Machine-learning estimates, not calculations

Crystal; Symmetry; System; Method; Remark; Ε(+1/-1) referenced to the valence band edge [eV]
HfO2; Pca21; Si_Hf substitutional defect with As occupying one Hf site as its nearest neighbour; ML-estimated HSE06; shallow levels aren't counted; 3.41